tugarinovite-type WO₂(100) with a Mo(110) overlayer / ML-r2SCAN+rVV10 (remark: this method failed a lab check) / work of separation: 2.77 J/m²
X1 oxyorthosilicate-type La₂SiO₅(1̄01) with a Nb(110) overlayer / ML-r2SCAN+rVV10 (remark: this method failed a lab check) / work of separation: 1.43 J/m²
orthorhombic perovskite-type YAlO₃(100) with a CuZn(110) overlayer / ML-r2SCAN+rVV10 (remark: this method failed a lab check) / work of separation: 1.12 J/m²
Cd(0001) on YOF(0001) (rhombohedral oxyfluoride structure) / ML-r2SCAN+rVV10 (remark: this method failed a lab check) / work of separation: 0.36 J/m²
wurtzite-type AlN(112̄0) with a CuAu(101) overlayer / ML-r2SCAN+rVV10 (remark: this method failed a lab check) / work of separation: 1.62 J/m²
rock salt-type SrO(001) with a CuPd(110) overlayer / ML-r2SCAN+rVV10 (remark: this method failed a lab check) / work of separation: 1.11 J/m²
monoclinic tungsten trioxide-type WO₃(001) with a Ce(001) overlayer / ML-r2SCAN+rVV10 (remark: this method failed a lab check) / work of separation: 3.21 J/m²
B-type pentoxide-type Ta₂O₅(110) with a K(110) overlayer / ML-r2SCAN+rVV10 (remark: this method failed a lab check) / work of separation: 1.00 J/m²
C40-type VSi₂(0001) with an Au(111) overlayer / ML-r2SCAN+rVV10 (remark: this method failed a lab check) / work of separation: 2.51 J/m²
Cr(110) on Mo-ended Mo3Si(001) (A15 structure) / ML-r2SCAN+rVV10 (remark: this method failed a lab check) / work of separation: 4.02 J/m²
CuZn(110) on B-ended Mo2B(001) (CuAl2 structure) / ML-r2SCAN+rVV10 (remark: this method failed a lab check) / work of separation: 3.23 J/m²
rock salt-type ScN(001) with an Ag(001) overlayer / ML-r2SCAN+rVV10 (remark: this method failed a lab check) / work of separation: 1.06 J/m²
B-terminated aluminium diboride-type VB₂(0001) with a Rh(111) overlayer / ML-r2SCAN+rVV10 (remark: this method failed a lab check) / work of separation: 4.71 J/m²
rock salt-type BaO(001) with a Ca(111) overlayer / ML-r2SCAN+rVV10 (remark: this method failed a lab check) / work of separation: 0.68 J/m²
olivine-type BeAl₂O₄(101) with a Pb(111) overlayer / ML-r2SCAN+rVV10 (remark: this method failed a lab check) / work of separation: 0.54 J/m²
B-terminated rhombohedral MoB2-type MoB₂(0001) with a Cu(111) overlayer / ML-r2SCAN+rVV10 (remark: this method failed a lab check) / work of separation: 3.34 J/m²
Mo(110) on OsO2(101) (rutile structure) / ML-r2SCAN+rVV10 (remark: this method failed a lab check) / work of separation: 4.19 J/m²
Co2Si-type Ni₂Si(210) with a Mg(0001) overlayer / ML-r2SCAN+rVV10 (remark: this method failed a lab check) / work of separation: 2.41 J/m²
matlockite-type BiOCl(001) with a Zn(0001) overlayer / ML-r2SCAN+rVV10 (remark: this method failed a lab check) / work of separation: 0.33 J/m²
β-NaFeO2-type MgSiN₂(100) with an Ag(001) overlayer / ML-r2SCAN+rVV10 (remark: this method failed a lab check) / work of separation: 1.32 J/m²
anti-CdI2-type Ta₂C(011̄1) with a Ni(111) overlayer / ML-r2SCAN+rVV10 (remark: this method failed a lab check) / work of separation: 4.34 J/m²
TiSi₂(010) (C49 type) with a Cu(111) overlayer / ML-r2SCAN+rVV10 (remark: this method failed a lab check) / work of separation: 3.05 J/m²
MnP-type PtSi(111) with a Tl(0001) overlayer / ML-r2SCAN+rVV10 (remark: this method failed a lab check) / work of separation: 1.44 J/m²
Sr-terminated orthorhombic perovskite-type SrZrO₃(010) with a Sr(111) overlayer / ML-r2SCAN+rVV10 (remark: this method failed a lab check) / work of separation: 0.85 J/m²
ZrO₂(111) (baddeleyite type) with a Sc(0001) overlayer / ML-r2SCAN+rVV10 (remark: this method failed a lab check) / work of separation: 2.41 J/m²
C(110) (diamond type) with a Pb(111) overlayer / ML-r2SCAN+rVV10 (remark: this method failed a lab check) / work of separation: 1.95 J/m²
S-terminated 211 MAX-type Ti₂SC(0001) with a CuAu(101) overlayer / ML-r2SCAN+rVV10 (remark: this method failed a lab check) / work of separation: 1.58 J/m²
Os(0001) on ZrC(001) (rock salt structure) / ML-r2SCAN+rVV10 (remark: this method failed a lab check) / work of separation: 3.41 J/m²
CuAu(101) on KMgF3(110) (cubic perovskite structure) / ML-r2SCAN+rVV10 (remark: this method failed a lab check) / work of separation: 0.51 J/m²
rock salt-type KBr(110) with a Cu(111) overlayer / ML-r2SCAN+rVV10 (remark: this method failed a lab check) / work of separation: 0.47 J/m²
ζ-Fe2N-type Mo₂C(110) with a Tl(0001) overlayer / ML-r2SCAN+rVV10 (remark: this method failed a lab check) / work of separation: 2.05 J/m²
molybdenum disilicide-type MoSi₂(001) with a CoAl(110) overlayer / ML-r2SCAN+rVV10 (remark: this method failed a lab check) / work of separation: 3.73 J/m²